Machine-learning estimates, not calculations

## β-Si3N4 [P63/m], Sc on Si's site next to Ta on Si's site
ML-HSE06 hybrid DFT results
remark: shallow levels aren't counted
charge-state transition level (1-/2-) referenced to the VBM: 5.03 eV

## germanium-I, substitutional Bi atom complexed with interstitial Li (Bi_Ge–Li_i)
ML-estimated HSE06 hybrid DFT results
binding energy Eb (Fermi level in the middle of the gap, energy released on pairing): -0.28 eV